According to ML-r2SCAN, tetragonal La2Mn3Co6Ni5Mo2 (No. 81) has a cohesive energy Ec including the spin-orbit interaction of 4.5 eV/atom.

At the ML-r²SCAN+rVV10 level, glassy AlSnOx (Al:Sn = 79:21) (remark: a learned potential made the glass) shows an average number of nearest neighbors per cation of 4.9.

According to ML-r²SCAN+rVV10 and r²SCAN, orthorhombic Mg4Cd4Te7O (No. 44) has a peak electromechanical coupling k² of the shear thickness mode of 2 %.

At the ML-r²SCAN+U level, orthorhombic Ca7FeCo3O15 (No. 71) shows a maximum on-site magnetic moment of 3.2 Bohr magnetons.

At the ML-r²SCAN+U+rVV10 level, Sr2CaRh2Cu2O8 (Ccc2) shows a spin-orbit-corrected formation energy per atom of -1.8 eV/atom.

At the ML-r2SCAN level, hexagonal BaYMg7Pd7 (No. 187) shows a plasmonic quality factor −ε1/ε2 at 633 nm of 1.1.

At the ML-r2SCAN level, rhombohedral TaSc5O12 (No. 166) shows a magnetic moment per atom of 0.04 μ_B/atom.

According to ML-r²SCAN with HSE06 band edges, Pr on Ba's site in Ba2Mg(BO3)2 (R-3m) (remark: further charges may be stable; 4f levels left out) has an Ec − ε(0/+1) of 1.7 eV.

According to ML-r²SCAN+U, Ce2Mg3Mn2O10F2 (P21) has a specific heat cv at 298 K of 0.56 J/g·K.

At the ML-r2SCAN level, monoclinic BiYO3 (No. 14) shows an elastic modulus c12 of 53 GPa.

At the ML-r2SCAN level, BaZn3Si4O12 (Im-3) shows a B/G of 1.9.

According to ML-r²SCAN+rVV10 shifted to the HSE06 gap, orthorhombic K2CaCl3F (No. 71) has an absorption threshold for vertical transitions at α = 10 μm⁻¹ of 7.5 eV.